Mo2Th2C3 (space group #12) was studied in ML-r²SCAN, where its imaginary dielectric function ε2 (interband only) at 2 eV equals 18.1.

Within ML-r²SCAN, Au3TiSc2Ge4 (space group #115) is found to have an imaginary dielectric function ε2 (interband only) at 2 eV of 24.1.